{"compound": "amorphous As24Sb25Se51", "method": "ML-r2SCAN+D3", "remark": "a learned potential made the glass", "per-atom formation energy [eV/atom]": -0.08}
{"compound": "amorphous S68La20Y12 oxynitride with 6% N", "method": "ML-DFT (r2SCAN)", "remark": "a learned potential made the glass", "per-atom formation energy [eV/atom]": -2.55}
{"compound": "amorphous As39Sb12Te49", "method": "ML-r2SCAN+D3", "remark": "a learned potential made the glass", "per-atom formation energy [eV/atom]": 0.10}
{"compound": "amorphous Ga42Sb26Se32", "method": "ML-r2SCAN+D3", "remark": "a learned potential made the glass", "per-atom formation energy [eV/atom]": -0.33}
{"compound": "amorphous Al43Si42Ta15 oxide", "method": "ML-DFT (r2SCAN)", "remark": "a learned potential made the glass", "per-atom formation energy [eV/atom]": -2.98}
{"compound": "amorphous As16Ga20Se55Te9", "method": "ML-r2SCAN+D3", "remark": "a learned potential made the glass", "per-atom formation energy [eV/atom]": -0.27}
{"compound": "amorphous Ga13Se25Te62", "method": "ML-r2SCAN+D3", "remark": "a learned potential made the glass", "per-atom formation energy [eV/atom]": -0.09}
{"compound": "amorphous Al29Ge14As4Te53", "method": "ML-r2SCAN+D3", "remark": "a learned potential made the glass", "per-atom formation energy [eV/atom]": -0.26}
{"compound": "amorphous Y45Si31Ta24 oxynitride with 34% N", "method": "ML-DFT (r2SCAN)", "remark": "a learned potential made the glass", "per-atom formation energy [eV/atom]": -2.63}
{"compound": "amorphous Si42Ta40Al18 oxide", "method": "ML-DFT (r2SCAN)", "remark": "a learned potential made the glass", "per-atom formation energy [eV/atom]": -2.95}
{"compound": "amorphous Ge58Sb15Se27", "method": "ML-r2SCAN+D3", "remark": "a learned potential made the glass", "per-atom formation energy [eV/atom]": -0.04}
{"compound": "amorphous Sb34Se66", "method": "ML-r2SCAN+D3", "remark": "a learned potential made the glass", "per-atom formation energy [eV/atom]": -0.14}
{"compound": "amorphous As9Si13Te58Se20", "method": "ML-r2SCAN+D3", "remark": "a learned potential made the glass", "per-atom formation energy [eV/atom]": -0.02}
{"compound": "amorphous Se12Te88", "method": "ML-r2SCAN+D3", "remark": "a learned potential made the glass", "per-atom formation energy [eV/atom]": 0.11}
{"compound": "amorphous Al0.66Sr0.18Ge0.16O1.49", "method": "ML-DFT (r2SCAN)", "remark": "a learned potential made the glass", "per-atom formation energy [eV/atom]": -3.00}
{"compound": "amorphous As13Mg14S50Sb12Se11", "method": "ML-r2SCAN+D3", "remark": "a learned potential made the glass", "per-atom formation energy [eV/atom]": -0.42}
{"compound": "amorphous Co35Ta34Al31 oxynitride with 40% N", "method": "ML-DFT (r2SCAN)", "remark": "a learned potential made the glass", "per-atom formation energy [eV/atom]": -1.99}
{"compound": "amorphous GeYOxNy (Ge:Y = 76:24, O:N = 60:40)", "method": "ML-DFT (r2SCAN)", "remark": "a learned potential made the glass", "per-atom formation energy [eV/atom]": -1.79}
{"compound": "amorphous As25Si4Te71", "method": "ML-r2SCAN+D3", "remark": "a learned potential made the glass", "per-atom formation energy [eV/atom]": 0.11}
{"compound": "amorphous As17Te83", "method": "ML-r2SCAN+D3", "remark": "a learned potential made the glass", "per-atom formation energy [eV/atom]": 0.12}
{"compound": "amorphous SiTiLaOxNy (Si:Ti:La = 50:29:21, O:N = 77:23)", "method": "ML-DFT (r2SCAN)", "remark": "a learned potential made the glass", "per-atom formation energy [eV/atom]": -2.69}
{"compound": "amorphous SiTaSrOxNy (Si:Ta:Sr = 52:36:12, O:N = 74:26)", "method": "ML-DFT (r2SCAN)", "remark": "a learned potential made the glass", "per-atom formation energy [eV/atom]": -2.43}
{"compound": "amorphous Ga12Se52Si19Te17", "method": "ML-r2SCAN+D3", "remark": "a learned potential made the glass", "per-atom formation energy [eV/atom]": -0.33}
{"compound": "amorphous Ga5Se67Si11Te17", "method": "ML-r2SCAN+D3", "remark": "a learned potential made the glass", "per-atom formation energy [eV/atom]": -0.14}
{"compound": "amorphous GeSrOxNy (Ge:Sr = 82:18, O:N = 63:37)", "method": "ML-DFT (r2SCAN)", "remark": "a learned potential made the glass", "per-atom formation energy [eV/atom]": -1.65}
{"compound": "amorphous Si0.42Ta0.42Al0.16O2.13", "method": "ML-DFT (r2SCAN)", "remark": "a learned potential made the glass", "per-atom formation energy [eV/atom]": -2.95}
{"compound": "amorphous Ge67Sb4Te29", "method": "ML-r2SCAN+D3", "remark": "a learned potential made the glass", "per-atom formation energy [eV/atom]": 0.05}
{"compound": "amorphous Sb83La17 oxide", "method": "ML-DFT (r2SCAN)", "remark": "a learned potential made the glass", "per-atom formation energy [eV/atom]": -2.04}
{"compound": "amorphous Ga64Si36 oxynitride with 27% N", "method": "ML-DFT (r2SCAN)", "remark": "a learned potential made the glass", "per-atom formation energy [eV/atom]": -2.04}
{"compound": "amorphous Si52La36Al12 oxide", "method": "ML-DFT (r2SCAN)", "remark": "a learned potential made the glass", "per-atom formation energy [eV/atom]": -3.27}
{"compound": "amorphous Sb76Al21Ti3 oxide", "method": "ML-DFT (r2SCAN)", "remark": "a learned potential made the glass", "per-atom formation energy [eV/atom]": -2.06}
{"compound": "amorphous Si0.58Al0.34Y0.08O1.79", "method": "ML-DFT (r2SCAN)", "remark": "a learned potential made the glass", "per-atom formation energy [eV/atom]": -3.04}